## NaZr₅Se₆O₂ in I-4m2, no. 119
ML-r²SCAN results
interband ε2 (0.5 eV): 15.3

## SrNiIn in P2₁/c, no. 14
ML-r²SCAN results
interband ε2 (0.5 eV): 62

## Hf₃Bi₃CoSe₂ in P-62m, no. 189
ML-r²SCAN results
interband ε2 (0.5 eV): 32.1

## Ba₂MgPd₄Sn₃ in P-4m2, no. 115
ML-r²SCAN results
interband ε2 (0.5 eV): 75